Estimated by a model fitted to DFT

At the surrogate r²SCAN+rVV10 level, the cubic GaAs(110)/cubic ZnS(110) interface shows a work of separation of 1.4 J/m².

According to surrogate r²SCAN+rVV10, the monoclinic Ga4GeO8(20-1)/hexagonal MgTe(11-20) interface has a work of separation of 0.7 J/m².

According to surrogate r²SCAN+rVV10, the tetragonal VNi3(001)/cubic Ca3BiN(100) interface (remark: this method failed a lab check: work of separation) has a work of separation of 2.1 J/m².

At the surrogate r²SCAN+rVV10 level, the monoclinic ZrTe3(10-1)/B3 BeTe(110) interface (remark: this method failed a lab check: work of separation) shows a work of separation of 0.4 J/m².

At the surrogate r²SCAN+rVV10 level, the body-centered cubic Nb(110)/cubic V3Si(111) interface shows a work of separation of 4.2 J/m².

According to surrogate r²SCAN+rVV10, the hexagonal AuSn(0001)/rhombohedral Sb(0001) interface has a work of separation of 1.2 J/m².

At the surrogate r²SCAN+rVV10 level, the α-Ta(100)/cubic Cu3Au(110) interface shows a work of separation of 4 J/m².

At the surrogate r²SCAN+rVV10 level, the W(110)/MoC(10−11) interface (remark: this method has passed no lab check, and failed one on pairs that react) shows a work of separation of 4.8 J/m².

At the surrogate r²SCAN+rVV10 level, the cubic TiIr3(111)/full-Heusler Co2FeAl(100) interface shows a work of separation of 4.5 J/m².

At the surrogate r²SCAN+rVV10 level, the L12 Ni3Si(110)/orthorhombic SrN6(011) interface (remark: this method failed a lab check: work of separation) shows a work of separation of 1.2 J/m².

According to surrogate r²SCAN+rVV10, Pm-3m Ni3Si(100) on Immm V3B4(001) has a work of separation of 5.2 J/m².

At the surrogate r²SCAN+rVV10 level, the orthorhombic ScGe(111)/hexagonal Zr5Si3(10-10) interface shows a work of separation of 3 J/m².

According to surrogate r²SCAN+rVV10, Pm-3m ErMg(100) on Fd-3m Ge(100) (remark: this method failed a lab check: work of separation) has a work of separation of 2.7 J/m².

At the surrogate r²SCAN+rVV10 level, Pm-3m YbIn(110) on Pbcn W2C(010) shows a work of separation of 3.3 J/m².

At the surrogate r²SCAN+rVV10 level, P63/mmc Ru(0001) on Pnnm Bi2O2S(021) (remark: this method failed a lab check: work of separation) shows a work of separation of 1.6 J/m².

According to surrogate r²SCAN+rVV10, the α-Ta(100)/monoclinic Y2GeO5(10-1) interface (remark: this method failed a lab check: work of separation) has a work of separation of 2.5 J/m².